Surrogate-model predictions

estimated hybrid DFT (HSE06) gives a defect pair of an aluminum dopant on a hafnium site and a strontium dopant on a hafnium site in ferroelectric orthorhombic HfO2 a complex binding energy for Fermi energy at the conduction band edge (> 0 is attractive) of 0.11 eV.
ML-hybrid DFT (HSE06) predicts that a defect pair of a nitrogen dopant on an oxygen site and the copper interstitial in beta-Ga2O3 has a complex binding energy for Fermi level at the host's own trapped hole's level (> 0 is attractive) of -2.59 eV.
ML-estimated hybrid DFT (HSE06) predicts that a defect pair of a platinum dopant on a silicon site and a vacancy on the silicon sublattice in 4H-SiC in P63mc, No. 186 has a complex binding energy for Pt_Si^{×} + V_Si^{×} ⇌ (Pt_Si–V_Si)^{×} (> 0 is attractive) of 1.04 eV.
ML-predicted hybrid DFT (HSE06) predicts that a defect pair of a phosphorus dopant on a zinc site and a tungsten dopant on a zinc site in monoclinic InGaZnO4 in P2/m, No. 10 (chemically ordered alloy) has a complex binding energy for neutral defects (> 0 is attractive) of 0.27 eV.
ML-hybrid DFT (HSE06) predicts that a defect pair of a magnesium dopant on a gallium site and a tantalum dopant on a gallium site in zinc blende GaAs in F-43m, No. 216 has a complex binding energy for Mg_Ga′ + Ta_Ga^{••} ⇌ (Mg_Ga–Ta_Ga)^{•} (> 0 is attractive) of 0.56 eV.
ML-predicted hybrid DFT (HSE06) predicts that a defect pair of the chlorine interstitial and the iron interstitial in cubic BAs has a complex binding energy for neutral defects (> 0 is attractive) of 1.04 eV.
surrogate hybrid DFT (HSE06) gives a defect pair of a zirconium dopant on an indium site and the carbon interstitial in bixbyite In2O3 a complex binding energy for Zr_In^{•} + C_i^{••} ⇌ (Zr_In–C_i)^{•••} (> 0 is attractive) of -0.5 eV.
surrogate hybrid DFT (HSE06) gives a defect pair of a vacancy on the zinc sublattice and the cobalt interstitial in cubic ZnS a complex binding energy for V_Zn^{×} + Co_i^{••} ⇌ (V_Zn–Co_i)^{••} (> 0 is attractive) of 1.23 eV.
surrogate hybrid DFT (HSE06) gives a defect pair of a scandium dopant on an aluminum site and the hydrogen interstitial in alpha-Al2O3 a complex binding energy for neutral defects (> 0 is attractive) of 0.25 eV.
estimated hybrid DFT (HSE06) predicts that a defect pair of the carbon interstitial and the oxygen interstitial in 2H-WSe2 has a complex binding energy for C_i^{×} + O_i^{×} ⇌ (C_i–O_i)^{×} (> 0 is attractive) of 1.78 eV.
surrogate hybrid DFT (HSE06) predicts that a defect pair of a bromine dopant on an oxygen site and an oxygen antisite on the silicon site in alpha-quartz SiO2 in P3221, No. 154 has a complex binding energy for Br_O^{•} + O_Si^{×} ⇌ (Br_O–O_Si)^{•} (> 0 is attractive) of 2.35 eV.
ML-estimated hybrid DFT (HSE06) gives a defect pair of a titanium dopant on a tin site and the chromium interstitial in alpha-SnO a complex binding energy for Ti_Sn^{×} + Cr_i^{•••} ⇌ (Ti_Sn–Cr_i)^{•••} (> 0 is attractive) of 0.21 eV.
ML-predicted hybrid DFT (HSE06) gives a defect pair of the carbon interstitial and the nickel interstitial in Si-I a complex binding energy for C_i^{•} + Ni_i^{×} ⇌ (C_i–Ni_i)^{•} (> 0 is attractive) of 0.73 eV.
estimated hybrid DFT (HSE06) gives a defect pair of an iron dopant on a zinc site and a vacancy on the oxygen sublattice in wurtzite ZnO in P63mc, No. 186 a complex binding energy for Fe_Zn^{×} + V_O^{••} ⇌ (Fe_Zn–V_O)^{••} (> 0 is attractive) of 0.32 eV.
surrogate hybrid DFT (HSE06) predicts that a defect pair of a magnesium dopant on a tungsten site and a magnesium dopant on a tungsten site in tungstenite (WS2) in P63/mmc, No. 194 has a complex binding energy for Mg_W′ + Mg_W′ ⇌ (Mg_W–Mg_W)′′ (> 0 is attractive) of 0.86 eV.
surrogate hybrid DFT (HSE06) gives a defect pair of a lanthanum dopant on a hafnium site and a vacancy on the hafnium sublattice in monoclinic HfZrO4 in Pc, No. 7 (chemically ordered alloy) a complex binding energy for neutral defects (> 0 is attractive) of 1.22 eV.
estimated hybrid DFT (HSE06) gives B on N's site next to interstitial Na in h-BN in P63/mmc a complex binding energy for Fermi energy at mid-gap (> 0 is attractive) of 1.11 eV.
surrogate hybrid DFT (HSE06) gives a defect pair of an arsenic dopant on a nitrogen site and a zinc dopant on an aluminum site in w-AlN a complex binding energy for As_N^{••} + Zn_Al^{×} ⇌ (As_N–Zn_Al)^{••} (> 0 is attractive) of 2.26 eV.
ML-estimated hybrid DFT (HSE06) predicts that a defect pair of a potassium dopant on a zirconium site and a nitrogen dopant on an oxygen site in m-ZrO2 has a complex binding energy for K_Zr′ + N_O^{••} ⇌ (K_Zr–N_O)^{•} (> 0 is attractive) of 3.19 eV.
estimated hybrid DFT (HSE06) predicts that a defect pair of a silicon dopant on a gallium site and the manganese interstitial in CuAu-type InGaAs2 (chemically ordered alloy) has a complex binding energy for Fermi energy at mid-gap (> 0 is attractive) of -0.07 eV.
surrogate hybrid DFT (HSE06) predicts that a defect pair of substitutional fluorine and substitutional tantalum in diamond-cubic Ge in Fd-3m, No. 227 has a complex binding energy for F_Ge′ + Ta_Ge^{•} + e⁻ ⇌ (F_Ge–Ta_Ge)′ (> 0 is attractive) of 1.49 eV.
ML-predicted hybrid DFT (HSE06) gives a defect pair of a niobium dopant on a zirconium site and an antimony dopant on a zirconium site in zircon (ZrSiO4) a complex binding energy for Nb_Zr^{×} + Sb_Zr^{•} ⇌ (Nb_Zr–Sb_Zr)^{•} (> 0 is attractive) of 0.02 eV.
ML-estimated hybrid DFT (HSE06) predicts that Fe on Zn's site next to Mo on Zn's site in ZnTe in F-43m has a complex binding energy for Fermi energy at the valence band edge (> 0 is attractive) of 0 eV.
estimated hybrid DFT (HSE06) predicts that Y on Cu's site next to interstitial C in Cu2O in Pn-3m has a complex binding energy for neutral defects (> 0 is attractive) of 2.43 eV.
ML-hybrid DFT (HSE06) predicts that Cu on Mg's site next to interstitial Mn in MgO in Fm-3m has a complex binding energy for Cu_Mg′ + Mn_i^{•} ⇌ (Cu_Mg–Mn_i)^{×} (> 0 is attractive) of 1.52 eV.
surrogate hybrid DFT (HSE06) predicts that a defect pair of a bromine dopant on an oxygen site and a carbon dopant on a germanium site in quartz-type GeO2 has a complex binding energy for Br_O^{×} + C_Ge^{×} ⇌ (Br_O–C_Ge)^{×} (> 0 is attractive) of 1.31 eV.
surrogate hybrid DFT (HSE06) gives a defect pair of a gallium dopant on a silicon site and a titanium dopant on a silicon site in beta-Si3N4 in P63/m, No. 176 a complex binding energy for neutral defects (> 0 is attractive) of 0.04 eV.
ML-estimated hybrid DFT (HSE06) predicts that a defect pair of substitutional vanadium and the oxygen interstitial in diamond (C) has a complex binding energy for Fermi energy at the valence band edge (> 0 is attractive) of 1.95 eV.
surrogate hybrid DFT (HSE06) gives F on Sb's site next to interstitial Cu in zinc-blende GaSb in F-43m a complex binding energy for Fermi energy at the conduction band edge (> 0 is attractive) of 1.11 eV.